Estimated by a model fitted to DFT

Within ML-r²SCAN+rVV10, TmTl(100) covered by Ti3InN(100) is found to have a work of separation W_sep of 2.7 J/m². Ti2GaC(10-10) covered by CoSi2(110) was studied in ML-r²SCAN+rVV10, where its work of separation W_sep equals 2.1 J/m². Li2O(111) covered by Ag2SiS3(10-1) was studied in ML-r²SCAN+rVV10, where its work of separation W_sep equals 0.3 J/m². BaS3(100) covered by Nb(111) was studied in ML-r²SCAN+rVV10 (remark: this method failed a lab check: work of separation), where its work of separation W_sep equals 4 J/m². Within ML-r²SCAN+rVV10, In(001) covered by Pd(100) is found to have a work of separation W_sep of 3.5 J/m². Within ML-r²SCAN+rVV10, YIr2(110) covered by NiSb(10-10) is found to have a work of separation W_sep of 2.8 J/m². Ho2O2Se(0001) covered by CuGaSe2(101) was studied in ML-r²SCAN+rVV10, where its work of separation W_sep equals 0.4 J/m². Within ML-r²SCAN+rVV10, a film of Pd(001) on Ca-terminated CaTiO3(010) (remark: this method failed a lab check: a work of adhesion's change between two substrates) is found to have a work of separation W_sep of 1.4 J/m². LaCu2(0001) covered by Cu3Sn(001) was studied in ML-r²SCAN+rVV10, where its work of separation W_sep equals 2.3 J/m². Within ML-r²SCAN+rVV10, TiRe(111) covered by RhSi(111) is found to have a work of separation W_sep of 5 J/m². Within ML-r²SCAN+rVV10, FeAl6(111) covered by Ir(111) is found to have a work of separation W_sep of 5 J/m². Within ML-r²SCAN+rVV10, CdAs2(110) covered by FeSe2(001) is found to have a work of separation W_sep of 0.9 J/m².